Machine-learning estimates, not calculations

Q: What does ML-estimated HSE06 give for an extra O atom between lattice sites immediately neighbouring a single Zn atom replacing Ga in InGaZnO4 (P2/m) (an ordered alloy)?
A: The binding energy (positive if they attract) (Zn_Ga(0) + O_i(+1) → Zn_Ga–O_i(+1)) is 0.47 eV.

Task: estimate the estimated r2SCAN result for the interstitial W atom, q = +3 in Al2O3 (R-3c) (corundum).
Answer: energy barrier for diffusion (excluding formation) 3.63 eV